{"compound": "CsBMo2O8", "space_group": "P-3m1", "method": "ML-r²SCAN", "formation energy [eV per atom]": -2.27}